Approximate values from a learned model for real and hypothetical materials:

[ML-r2SCAN] SnSr2 (Pnma): vib. free energy (600 K) = -249 meV/atom
[ML-r2SCAN] CuGe7 (Fmm2): vib. free energy (600 K) = -161 meV/atom